| Crystal | Symmetry | Theory | Electronic permittivity |
|---|---|---|---|
| K4SiSe4 | Pnma | ML-r²SCAN | 3.6 |